Machine-learning estimates, not calculations

Ibam V6Si5(010) on P4/mmm PdHg(101) by ML-r2SCAN+rVV10 => work of separation 2.8 J/m2
orthorhombic red lead (110) covered by indium monoselenide (0001) (P6₃/mmc) by ML-r2SCAN+rVV10 => work of separation 0.3 J/m2
Pm-3m LiTl(110) on P63/mmc NiAs(10-10) by ML-r2SCAN+rVV10 => work of separation 1.6 J/m2
P63/mmc Zr(10-10) on R-3m BaSiF6(11-20) by ML-r2SCAN+rVV10 (remark: this method failed a lab check: work of separation) => work of separation 0.7 J/m2
Fm-3m Ag(110) on P63/mmc InGaO3(11-20) by ML-r2SCAN+rVV10 (remark: this method failed a lab check: work of separation) => work of separation 1.2 J/m2
orthorhombic lanthanum borate (101) covered by orthorhombic Ti₉Se₂(100) by ML-r2SCAN+rVV10 (remark: this method failed a lab check: work of separation) => work of separation 1.3 J/m2
gallium(010)/Y-terminated yttrium diboride (11−21) by ML-r2SCAN+rVV10 (remark: this method has passed no lab check, and failed one on pairs that react) => work of separation 2.2 J/m2
Pm-3m Cu3Au(100) on Pnma NaMgF3(001) by ML-r2SCAN+rVV10 (remark: this method failed a lab check: work of separation) => work of separation 0.5 J/m2
hexagonal YCu₅(11-21) covered by tetragonal cobalt distannide (110) by ML-r2SCAN+rVV10 => work of separation 2.5 J/m2
tetragonal silver indium sulfide (110) covered by titanium disilicide (001) (Cmcm) by ML-r2SCAN+rVV10 (remark: this method failed a lab check: work of separation) => work of separation 1.4 J/m2
tetragonal germanium dioxide (110) covered by hexagonal nickel antimonide (10-11) by ML-r2SCAN+rVV10 (remark: this method failed a lab check: work of separation) => work of separation 1.1 J/m2
orthorhombic thorium disulfide (001) covered by hexagonal rhenium(0001) by ML-r2SCAN+rVV10 (remark: this method failed a lab check: work of separation) => work of separation 2.4 J/m2
tetragonal germanium dioxide (101) covered by orthorhombic titanium digermanide (001) by ML-r2SCAN+rVV10 (remark: this method failed a lab check: work of separation) => work of separation 2.2 J/m2
trigonal MgAl₂C₂(10-11) covered by hexagonal PtSb(10-10) by ML-r2SCAN+rVV10 (remark: this method failed a lab check: work of separation) => work of separation 0.9 J/m2
monoclinic Pt₆Si₅(001) covered by hexagonal Nb₂AlC(10-10) by ML-r2SCAN+rVV10 => work of separation 2.7 J/m2
Fm-3m LuS(100) on P6/mmm ZrB2(0001) by ML-r2SCAN+rVV10 => work of separation 3.5 J/m2
orthorhombic Cu₃Sn(021) covered by tetragonal dimolybdenum nitride (101) by ML-r2SCAN+rVV10 => work of separation 4.1 J/m2
trigonal titanium diselenide (0001) covered by cubic iridium(111) by ML-r2SCAN+rVV10 => work of separation 1.4 J/m2
CrSi2-type niobium digermanide (10-11) covered by tetragonal Nb₄N₅(100) by ML-r2SCAN+rVV10 => work of separation 2 J/m2
cobalt(0001)/diniobium carbide (01−11) by ML-r2SCAN+rVV10 (remark: this method has passed no lab check, and failed one on pairs that react) => work of separation 4 J/m2
orthorhombic AgCu₂PS₄(110) covered by hexagonal hafnium(10-10) by ML-r2SCAN+rVV10 (remark: this method failed a lab check: work of separation) => work of separation 2.8 J/m2
monoclinic magnesium metagermanate (110) covered by B2 HoHg(110) by ML-r2SCAN+rVV10 (remark: this method failed a lab check: work of separation) => work of separation 1.8 J/m2
MAX-phase Ti₂GaN(0001) covered by face-centered cubic rhodium(110) by ML-r2SCAN+rVV10 => work of separation 6.1 J/m2
C2/m NbAs2(20-1) on R-3m SrNiF6(10-10) by ML-r2SCAN+rVV10 (remark: this method failed a lab check: work of separation) => work of separation 1.5 J/m2
cubic rubidium bromide (100) covered by hexagonal niobium gallium carbide (0001) by ML-r2SCAN+rVV10 (remark: this method failed a lab check: work of separation) => work of separation 0.5 J/m2
P63/mmc Be(0001) on Pmmn TaNi3(100) by ML-r2SCAN+rVV10 => work of separation 4.4 J/m2
trigonal dititanium oxide (0001) covered by D019 trititanium aluminide (0001) by ML-r2SCAN+rVV10 => work of separation 4.6 J/m2
P21/m ZrTe3(001) on Pnma Sb2Se3(100) by ML-r2SCAN+rVV10 (remark: this method failed a lab check: work of separation) => work of separation 0.3 J/m2
tetragonal Hf₅Te₄(100) covered by cubic titanium carbide (100) by ML-r2SCAN+rVV10 => work of separation 0.7 J/m2
cubic lead telluride (110) covered by orthorhombic zirconium digermanide (010) by ML-r2SCAN+rVV10 (remark: this method failed a lab check: work of separation) => work of separation 1.2 J/m2
CuAu(101) on NaCl(001) (rock salt structure) by ML-r2SCAN+rVV10 (remark: this method failed a lab check: a work of adhesion's change between two substrates) => work of separation 0.4 J/m2
I4/mmm TaNi2(001) on P3121 IrGe4(10-11) by ML-r2SCAN+rVV10 => work of separation 3.5 J/m2